{"compound": "VPtAs5", "space_group": "Cmcm", "method": "ML-r²SCAN+rVV10", "imaginary dielectric function ε2 (interband only) at 2 eV": 23.1}
{"compound": "Pt3Sn (111) on Li-terminated LiAlO2 (101) (γ-LiAlO2 structure)", "method": "ML-r²SCAN+rVV10", "interface spacing [angstrom]": 1.95}